Estimates for ideal, clean interfaces

a film of tetragonal AgInTe₂(110) on cubic SrO(100) was studied in ML-predicted r2SCAN+rVV10, where its work of separation equals 0.4 J/m².